# Approximate values from a learned model (not simulated directly)

Ba3V2O8 (01-12) (R-3m)/BaSnO3 (100) (Pm-3m) heterointerface | ML-r2SCAN+rVV10 with HSE06 band edges | valence offset (film less substrate): -0.49 eV
Cu3NbS4 (110) (P-43m)/MoTe2 (0001) (P63/mmc) heterointerface | ML-r2SCAN+rVV10 with HSE06 band edges | valence offset (film less substrate): -0.02 eV
AlN (10-10) (P63mc)/Si (100) (Fd-3m) heterointerface, lattice match 2 | ML-r2SCAN+rVV10 with HSE06 band edges | valence offset (film less substrate): -2.83 eV
F-43m NbRuSb(110) on C2/m SrBi2O4(100) | ML-r2SCAN+rVV10 with HSE06 band edges | valence offset (film less substrate): 2.80 eV
Pn-3m Ag2O(110) on R-3c Al2O3(11-23) | ML-r2SCAN+rVV10 with HSE06 band edges | valence offset (film less substrate): 1.35 eV
P41212 SiO2(001) on I-4 ZnGa2S4(100) | ML-r2SCAN+rVV10 with HSE06 band edges | valence offset (film less substrate): -2.43 eV
InGaN2 (010) (Pmc21) [wurtzite (10-10)]/TiCoSb (110) (F-43m) heterointerface, lattice match 3 | ML-r2SCAN+rVV10 with HSE06 band edges | valence offset (film less substrate): -0.98 eV
ScAlN2 (010) (Pmc21) [wurtzite (10-10)]/GaAs (110) (F-43m) heterointerface | ML-r2SCAN+rVV10 with HSE06 band edges | valence offset (film less substrate): -1.80 eV
RbF (100) (Fm-3m)/AgAlSe2 (101) (I-42d) heterointerface, lattice match 2 | ML-r2SCAN+rVV10 with HSE06 band edges | valence offset (film less substrate): -2.27 eV
FeP2 (010) (Pnnm)/BaSnO3 (100) (Pm-3m) heterointerface | ML-r2SCAN+rVV10 with HSE06 band edges | valence offset (film less substrate): 1.60 eV
XeF4 (10-2) (P21/c)/ZnGa2O4 (100) (Fd-3m) heterointerface | ML-r2SCAN+rVV10 with HSE06 band edges | valence offset (film less substrate): -0.17 eV
Te2O5 (001) (P21)/OsP2 (010) (Pnnm) heterointerface | ML-r2SCAN+rVV10 with HSE06 band edges | valence offset (film less substrate): -1.77 eV